In place of calculations or measurements, all entries below give a machine-learned model's estimate of what the named method would yield. Some random noise has been added.

Entry for TaN-terminated Ta₂N(112̄1) (ε-Fe2N type) coated with Mo(110), with Ti impurities at 1.4e15 cm⁻² at the boundary (remark: not checked against measurements): surrogate r²SCAN interfacial work of separation = about 4.49 J/m2.
The separation energy per unit area (after relaxation, impurity kept on the side that minimizes the energy) that surrogate r²SCAN+rVV10 assigns to MgO(110) (rock salt type) coated with Ru(0001), with Zr at 7.2 atoms per nm² at the boundary (remark: this method failed a lab check: a work of adhesion's change between two substrates) is 3.09 J/m2.
Checked the surrogate r²SCAN+rVV10 film-substrate work of separation (including relaxation, with the impurity remaining on the surface where it is more stable) for the W(110)/NbN(110) (rock salt type) stack with Cr at a dose of 8.5e14 cm^-2 between the layers (remark: this method has passed no lab check, and failed one on pairs that react) and got 5.6 J/m2.
If you need the interfacial work of separation (both surfaces relaxed, impurity retained by the one that binds it more strongly) for RuAl(110) in contact with YF₃(001) (β-YF3 type) across an interface containing 8.0e14 atoms/cm² of B (remark: not checked against measurements), surrogate r²SCAN gives 0.5 J/m2.
Note that the surrogate r²SCAN relaxed work of separation for Pb(111) on Ti-terminated Ti₅Si₃(101̄1) (Mn5Si3 type) with F impurities at 4.9e14 cm⁻² between them (remark: not checked against measurements) is about 0.8 J/m2.
With the surrogate r²SCAN functional, the relaxed interfacial work of separation for W₂C(111) (ζ-Fe2N type) covered first with 3/4 ML of Zr and then with Sc(0001) (remark: not checked against measurements) works out to about 3.0 J/m2.
We consider Co(0001) in contact with MoSi₂(001) (molybdenum disilicide type) across an interface containing N at a coverage of 0.42 ML (remark: this method has passed no lab check, and failed one on pairs that react), for which the surrogate r²SCAN+rVV10 film-substrate work of separation (including relaxation, with the impurity remaining on the surface where it is more stable) is 2.61 J/m2.
